Predictions of a model fitted to DFT for possibly hypothetical materials (not first-principles results)

crystal	symmetry	case	method	remark	result
tetragonal Y4Bi2Sb	I-42d	-	ML-r2SCAN+rVV10	-	Poisson coefficient 0.279
amorphous Zr–Si–O–H (27 at.% Zr, 53 at.% Si, 12 at.% O and 8 at.% H, 2.474 g/cc)	-	-	ML-r2SCAN+rVV10	a learned potential made the glass	average bond length d_avg 2.261 Å
tetragonal rubidium tetrafluoroaluminate	P4/mbm	(100) surface, from the bulk band edges	ML-r²SCAN	-	electron affinity (EA) 0.05 eV
tetragonal AsPd6Au	P4/mmm	-	ML-r²SCAN	-	smallest principal plasma frequency 3.86 eV
monoclinic Cu2Al2Te3S	C2	substitutional N on the S site (N_S)	ML-HSE06	further charges may be stable	Ec − ε(0/1-) 2.08 eV
orthorhombic AgZnSb2	Pmmn	-	ML-r2SCAN+rVV10	-	cohesive energy 2.52 eV per atom
monoclinic Ag6CuPt3	P21/m	-	ML-r²SCAN	-	magnetic energy difference ΔE = E_other − EFM (lowest-energy other order) -1 meV per magnetic atom
rhombohedral TeTaO2	R-3m	-	ML-r²SCAN	-	Poisson coefficient 0.337